Estimates, from a fitted model

For each compound: ML-estimated band gap [eV]; ML-estimated Debye characteristic temperature [K]; ML-estimated bulk modulus [GPa]; ML-estimated formation energy [eV/atom]
BaLi₄(BS₃)₂: 3.7, 291, 28.2, -1.31
In₂BaZr₂Se₁₁: 1.4, 191, 30.1, -1.11
In0.9Ga0.1As: 0.48, 248, 60, -0.30
Cu₂.₈₆₁₅Cd₀.₀₈₈₅ClSe₄: 1.4, 212, 49.7, -0.31
CoCu(VSe₃)₂: 0.40, 230, 58, -0.61
Rb₂GeAs₂Se₆: 1.6, 159, 17.1, -0.60
CsGaTe3: 1.2, 132, 15.2, -0.67
Cs2SnBr5Cl: 3.2, 116, 10.7, -1.55